ML estimates for possibly hypothetical materials (not first-principles results):

MnRh5Pt2 [Pbam] by ML-r²SCAN → cohesive energy of the solid 5.39 eV/atom
LuZnSn [P6<sub>3</sub>/mmc] by ML-r²SCAN → cohesive energy of the solid 3.56 eV/atom
Mn<sub>2</sub>NiAg<sub>2</sub> [I4/mmm] by ML-r²SCAN → cohesive energy of the solid 3.43 eV/atom
SrMg<sub>2</sub>MnAl<sub>2</sub>Co<sub>5</sub> [R-3m] by ML-r²SCAN → cohesive energy of the solid 3.68 eV/atom